# Neural-network predictions (not calculations)

When orthorhombic Si2 W2 Y3 (space group Immm, no. 71) is calculated with ML-r2SCAN, the shear modulus μ is 60 GPa.

We ran ML-r2SCAN on In2Pd3Ga2 (space group Cmcm) and found that its shear modulus μ is 35.5 GPa.

When monoclinic Cd2 Mg12 Sn1 Te16 (space group Pc, no. 7) is calculated with ML-r2SCAN+rVV10, the shear modulus μ is 12.1 GPa.

When orthorhombic O5 Sc2 Zr1 (space group Cmcm, no. 63) is calculated with ML-r2SCAN, the shear modulus μ is 66 GPa.

When TaMo3O11 (space group Imm2) is calculated with ML-r2SCAN, the shear modulus μ is 50 GPa.

When rhombohedral Fe8 In1 Rb5 (space group R-3m, no. 166) is calculated with ML-r2SCAN, the shear modulus μ is 8.5 GPa.

When Y8In14C (space group P3m1) is calculated with ML-r2SCAN, the shear modulus μ is 38.1 GPa.

We ran ML-r2SCAN+rVV10 on orthorhombic S7 Sb10 Sc1 (space group Fddd, no. 70) and found that its shear modulus μ is 14.5 GPa.

When orthorhombic Cs3 Na1 O6 Ru2 (space group Ima2, no. 46) is calculated with ML-r2SCAN, the shear modulus μ is 14.3 GPa.

We ran ML-r2SCAN+U on V6Fe6Ni2SnO24 (space group P21/m) and found that its shear modulus μ is 61 GPa.

When La12MgNi6 (space group Im-3) is calculated with ML-r2SCAN+rVV10, the shear modulus μ is 12.9 GPa.

We ran ML-r2SCAN on rhombohedral Cd3 Cl2 N2 Sr1 (space group R3m, no. 160) and found that its shear modulus μ is 16.3 GPa.

When Cu2Zr2O5 (space group P-1) is calculated with ML-r2SCAN, the shear modulus μ is 35.5 GPa.

We ran ML-r2SCAN+rVV10 on (Mn5H9Cl4)(MnH3O3S)·H2O (space group P-1) and found that its shear modulus μ is 12.0 GPa.

When monoclinic As1 Cd2 Sn6 Te3 (space group C2/c, no. 15) is calculated with ML-r2SCAN+rVV10, the shear modulus μ is 17.7 GPa.

When triclinic Ir17 La27 Ru1 (space group P1, no. 1) is calculated with ML-r2SCAN, the shear modulus μ is 17.6 GPa.